Predictions of a model fitted to DFT for materials that may not exist (not first-principles results):

According to ML-r²SCAN+rVV10 shifted to the HSE06 gap, Sr2PbTeSe2 in I4/mmm has a real refractive index (589 nm) of 3.62.
According to ML-r²SCAN+rVV10 shifted to the HSE06 gap, CsSnIrCl6 in P312 has a real refractive index (589 nm) of 1.89.
At the ML-r²SCAN shifted to the HSE06 gap+SOC level, BaYb(PN2)Cl2 in Cm shows a real refractive index (589 nm) of 2.18.
At the ML-r²SCAN+U shifted to the HSE06 gap level, Rb3BaU4MoO16 in Cm shows a real refractive index (589 nm) of 2.27.
At the ML-r²SCAN+U+rVV10 shifted to the HSE06 gap level, TlSn2VCl8 in P-1 shows a real refractive index (589 nm) of 2.14.
At the ML-r²SCAN shifted to the HSE06 gap level, Y4Cr4SbAs3S16 in Ima2 shows a real refractive index (589 nm) of 3.40.
At the ML-r²SCAN+rVV10 shifted to the HSE06 gap level, LiSrP in Pnma shows a real refractive index (589 nm) of 3.06.
According to ML-r²SCAN shifted to the HSE06 gap, Ba2TiVO6 in P-3m1 has a real refractive index (589 nm) of 2.25.
According to ML-r²SCAN+rVV10 shifted to the HSE06 gap, C18H19IO2 in Pmn21 has a real refractive index (589 nm) of 1.81.
At the ML-r²SCAN+rVV10 shifted to the HSE06 gap level, LaZnPbH in P3m1 shows a real refractive index (589 nm) of 4.88.
At the ML-r²SCAN+rVV10 shifted to the HSE06 gap level, C13H18BrNO2 in P21 shows a real refractive index (589 nm) of 1.72.
According to ML-r²SCAN shifted to the HSE06 gap, monazite neodymium phosphate has a real refractive index (589 nm) of 1.80.